A fitted model's guesses for materials that may not exist.

At the ML-RPBE level, Al7Ti3Sb2 (132) (Immm) shows a ΔE_H (RPBE) of -0.4 eV. At the ML model of the study of adsorption in HSE06+D4 (starting from r2SCAN+rVV10's structures) level, InLa5Te4 (001) (I4/mmm) shows a ΔE_O* (HSE06+D4) of -1.3 eV. According to ML-RPBE, the (001) surface of RhIr6Ga5 (Immm) has a ΔE_H (RPBE) of -0.5 eV. At the ML-RPBE level, Au2Ti5C3 (0001) (R-3m) shows a ΔE_H (RPBE) of -1.2 eV. At the ML-RPBE level, Al2RuSc5 (100) (Pbam) shows a ΔE_H (RPBE) of -0.9 eV. According to ML-DFT-r2SCAN, copper(II) sulphide (0001) (P63/mmc) has a r²SCAN ΔE_ads(F) of 0.3 eV. According to ML-DFT-r2SCAN, Sc9CrGa4SbPd6 (001) (P4/nmm) has a r²SCAN ΔE_ads(O) of -1.4 eV. At the ML-RPBE level, the (0001) surface of Ru3Rh (P63/mmc) shows a RPBE Ead(CO) of -1.7 eV. According to ML-RPBE, GeV4Se8 (0001) (R3m) has a ΔE_O (RPBE) of -0.2 eV. According to ML-RPBE, the (010) surface of Li3Sr2Si5 (Ibam) has a ΔE_O (RPBE) of -1.5 eV. According to an ML model of the study of adsorption in HSE06+D4 (starting from r2SCAN's structures), the (10-11) surface of YNi3Be2 (P6/mmm) has a ΔE_ads(CO) at the HSE06-D4 level of -2.5 eV. At the ML-DFT-r2SCAN level, Mo5Ge4 (110) (I4/m) shows a r²SCAN ΔE_ads(H) of -0.3 eV. At the ML-RPBE level, elemental gallium (31-1) (P21/m) shows a ΔE_H (RPBE) of 0.3 eV. According to ML-RPBE, the (010) surface of ZrAuAl (Pnma) has a ΔE_S (RPBE) of -2.7 eV. At the ML-RPBE level, Zr3Mg4 (001) (I4/mmm) shows a ΔE_H (RPBE) of 0.0 eV. According to ML-DFT-r2SCAN, Sc5C (11-1) (C2/m) has a r²SCAN ΔE_ads(H) of -1.3 eV.